These calculated values have been blurred a little, so none is exact

θ-Al2O3 (space group C2/m), Mg on Al's site next to Mg on Al's site
functional: approximate HSE06 hybrid DFT
transition level above valence band (0/-1): 1.3 eV

2H-AlN, S_N-S_N pair
functional: approximate HSE06 hybrid DFT
remark: at or just beyond a band edge in HSE06
transition level above valence band (-1/-2): 6.37 eV